Estimates, from a fitted model

# ML-estimated band gap [electron volts]; ML-estimated static permittivity; ML-estimated hardness [GPa]; ML-estimated thermal conductivity [W/m·K]; ML-estimated atomic volume [Å^3]
Ag0.4Li0.6ErSe2, 1.96 14.9 2.24 1.06 23.3
Rb3TeH, 3.24 8.4 0.74 0.91 35.7
Cs1.96Rb0.04ZnGe3Se8, 2.30 8.7 1.81 0.62 30.7
K3Ba3Cd6B7O21, 3.24 10.4 4.27 1.92 13.77
LiErGa4Se8 [Fddd, orthorhombic], 2.31 11.1 3.29 1.21 24.2
Y2S2.6Se0.4, 2.71 14.0 3.65 2.43 24.0
Cs3Y2Br1.8F7.2, 7.07 7.7 1.26 1.17 23.5
Si2PbO5, 4.75 11.0 6.3 2.44 13.92